1. HfZrO4 (I-4m2), Co on Hf's site, in the growth that favours it most: ML-r2SCAN with HSE06 band edges (remark: further charges may be stable) ΔHf (EF = E_VBM + Eg/2) 1.45 eV
2. GaAl7N8 (Cm, monoclinic), Sc_{Ga} defect: an ML model of the study of a defect (r2SCAN, against HSE06's band edges, with one trapped carrier's self-interaction removed) (remark: further charges may be stable) formation energy of the defect with the Fermi level at mid-gap, under growth conditions that favour it 1.15 eV
3. RaMgAsF (P4/nmm, tetragonal), Ra_{Mg} defect, under the most favorable growth conditions for the defect: ML-r2SCAN with HSE06 band edges (remark: further charges may be stable) ΔHf (EF = E_VBM + Eg/2) 2.41 eV
4. Ge2As2Se5 (P-3m1, trigonal), As_{i} defect: an ML model of the study of a defect (r2SCAN, against HSE06's band edges) (remark: further charges may be stable) formation energy of the defect with the Fermi level at mid-gap, under growth conditions that favour it 1.12 eV
5. ordered InSb0.5P0.5 (I-42d), Er substituting for In: an ML model of the study of a defect (r2SCAN, against HSE06's band edges) (remark: further charges may be stable) formation energy of the defect with the Fermi level at mid-gap, under growth conditions that favour it 1.81 eV
6. tetragonal Sr2NiMoO6, Ni_{Sr} defect, under the most favorable growth conditions for the defect: ML-r2SCAN with HSE06 band edges (remark: further charges may be stable) ΔHf (EF = E_VBM + Eg/2) 2.23 eV
7. LaSe2 (P21/c), Cl on Se's site, in the growth that favours it most: ML-r2SCAN+rVV10 with HSE06 band edges (remark: further charges may be stable) ΔHf (EF = E_VBM + Eg/2) 0.65 eV
8. CaCr2S4 (Pnma, orthorhombic), Cr_{i} defect, under the most favorable growth conditions for the defect: ML-r2SCAN with HSE06 band edges (remark: further charges may be stable) ΔHf (EF = E_VBM + Eg/2) 2.13 eV